Estimated by a model fitted to DFT

According to estimated r2SCAN+rVV10, hexagonal CaAgAs(101̄0) with a cubic germanium telluride (111) overlayer has a work of separation of 1.23 J/m².
According to estimated r2SCAN+rVV10, Fd-3m SrPd2(100) on P63/mmc AlTi4N3(0001) has a work of separation of 3.35 J/m².
According to estimated r2SCAN+rVV10, Pbam Y4C5(010) on P6/mmm TaB2(10-11) has a work of separation of 2.38 J/m².
At the estimated r2SCAN+rVV10 level, rhombohedral RbTmS₂(101̄4) with a tetragonal iron platinum (100) overlayer (remark: this method failed a lab check: work of separation) shows a work of separation of 1.62 J/m².
At the estimated r2SCAN+rVV10 level, C2/m CuAl(10-1) on P4/mmm PdHg(101) shows a work of separation of 2.48 J/m².
At the estimated r2SCAN+rVV10 level, AlB2-type ytterbium disilicide (112̄0) with an α-Pt₂Si(101) overlayer shows a work of separation of 2.72 J/m².
According to estimated r2SCAN+rVV10, hexagonal Sc₅Ge₃(0001) with a hexagonal Ti₂InN(0001) overlayer has a work of separation of 3.61 J/m².
At the estimated r2SCAN+rVV10 level, cubic rubidium iodide (110) with a monoclinic arsenic trisulfide (010) overlayer shows a work of separation of 0.23 J/m².
According to estimated r2SCAN+rVV10, mullite-type Bi₂Al₄O₉(100) with a cubic lithium antimonide (110) overlayer has a work of separation of 0.95 J/m².
According to estimated r2SCAN+rVV10, P213 PdGa(100) on P-3m1 Hf2N2S(01-11) (remark: this method failed a lab check: work of separation) has a work of separation of 1.17 J/m².
According to estimated r2SCAN+rVV10, palladium(001)/platinum silicide (111) (remark: this method has passed no lab check, and failed one on pairs that react) has a work of separation of 3.68 J/m².
According to estimated r2SCAN+rVV10, cubic zinc sulfide (110) with an oP₁₀-CrB₄(100) overlayer (remark: this method failed a lab check: work of separation) has a work of separation of 2.61 J/m².